Machine-learning estimates, not calculations

monoclinic zirconium dioxide [P21/c], Y atom occupying a Zr lattice site neighboring a Ba atom occupying a Zr lattice site by surrogate HSE06 (remark: shallow levels aren't counted) → (2+/+) double donor level above the valence band 0.31 eV